## La4GeSi3 [Cm]
ML-DFT-r2SCAN results
λ_dip (reflectance): 560 nm

## C2GeSSc4 [P-6m2]
ML-DFT-r2SCAN results
λ_dip (reflectance): 444 nm